Approximate values: calculated results with some random noise added.

In this work, the binding energy (neutral pair from neutral constituents, energy cost of separating the pair) for a Sr–Al defect pair (SrHf–AlZr) in HZO (Pc, No. 7, ordered arrangement of the alloy atoms) (remark: the host may rearrange around Al_Zr–Sr_Hf(0)) at the approximate DFT-HSE06 level is about 1.57 eV.
Next is a P–N defect pair (PSi–NC) in 4H-silicon carbide, where approximate DFT-HSE06 puts the binding energy (neutral pair from neutral constituents, energy cost of separating the pair) at about 1.5 eV.
In approximate DFT-HSE06, the binding energy (neutral pair from neutral constituents, energy cost of separating the pair) associated with a vacancy–Be defect pair (VC–BeC) in diamond (carbon) is 5.06 eV.
According to approximate DFT-HSE06, the binding energy (neutral pair from neutral constituents, energy cost of separating the pair) for a vacancy–Mg defect pair (VAl–MgAl) in theta-alumina (remark: Mg_Al–v_Al can rearrange into a lower defect) equals 0.08 eV.
For a system consisting of a P–Al defect pair (PTe–AlZn) in zinc telluride, the approximate DFT-HSE06 binding energy (neutral pair from neutral constituents, energy cost of separating the pair) is 3.24 eV.
